README: all listed values are machine-learned estimates of what the stated method would give and should not be cited as calculations or measurements. Some random noise has been added.

Q: What is the ML-estimated hybrid DFT (HSE06) pairing energy (neutral defects, positive if bound) for a complex of a substitutional titanium impurity at the zinc site and zirconium in an interstitial position in ZnTe? A: 1.4 eV.
Density functional theory with ML-estimated hybrid DFT (HSE06) puts the pair binding energy (isolated defects minus complex) for neutral defects for a S dopant on an O site complexed with a vacancy on the Ga sublattice in beta-gallium sesquioxide (C2/m) at 3.93 eV.
The ML-estimated hybrid DFT (HSE06) result for the E_bind (neutral defects, positive if bound) of a W_Sc-Y_Sc pair in C-type Sc2O3 is 0.58 eV.
For the binding energy (energy cost of separating the pair) for neutral defects of a vacancy of Ti next to Sc on Ti's site in tetragonal SrTiO3 (I4/mcm), ML-estimated hybrid DFT (HSE06) yields -1.8 eV.
For Si_O-Ta_Al in theta-Al2O3, the association energy (neutral defects, positive = bound) expected from ML-estimated hybrid DFT (HSE06) is about 2.8 eV.
With the ML-estimated hybrid DFT (HSE06) functional, the binding energy of the complex (isolated defects minus complex) for neutral pair from neutral constituents for Ba on Ti's site next to interstitial Mo in anatase TiO2 (I41/amd) works out to 4.93 eV.
In the case of interstitial Ag next to interstitial Zn in α-quartz SiO2 (P3221), the E$_b$ (neutral defects, isolated defects minus complex) from ML-estimated hybrid DFT (HSE06) is 0.45 eV.
ML-estimated hybrid DFT (HSE06) pair binding energy for neutral defects (positive means attraction) for substitutional Ru on the W site adjacent to substitutional Sb on the W site in 2H-tungsten(IV) selenide: about 1.1 eV.
Within ML-estimated hybrid DFT (HSE06), the binding energy E_b for neutral pair from neutral constituents (positive if bound) for Cl on N's site next to Pt on Al's site in wurtzite AlN (P63mc) comes to 2.49 eV.
We report the ML-estimated hybrid DFT (HSE06) binding energy for neutral pair from neutral constituents (positive = bound) for interstitial Au next to interstitial N in wurtzite GaN (P63mc) as 0.85 eV.
We report the ML-estimated hybrid DFT (HSE06) complex binding energy (neutral pair from neutral constituents, energy cost of separating the pair) for a pair made of nickel on the indium site and chlorine on the phosphorus site in InP as about 0.8 eV.
In the ML-estimated hybrid DFT (HSE06) description of the (Nᵢ + Na_{Si}) complex in HfO₄Si (I4₁/amd, no. 141), the E_bind for neutral pair from neutral constituents (positive if bound) is 4.9 eV.
ML-estimated hybrid DFT (HSE06) E_b (neutral pair from neutral constituents, positive if bound) for the Zn_Al–Taᵢ pair in wurtzite aluminum nitride: 5.6 eV.
When the sodium-palladium pair (Na_{i}–Pd_{i}) in zirconium orthosilicate (I4_1/amd) is treated with ML-estimated hybrid DFT (HSE06), the E_bind for neutral pair from neutral constituents (isolated defects minus complex) is 1.3 eV.
